# Approximate values from a learned model for known or invented materials (not simulated directly)

Crystal, Method, Remark, Static relative permittivity
amorphous Al53B32H15 (mass density 2.037 g cm⁻³), ML-r²SCAN, a learned potential made the glass, 14.5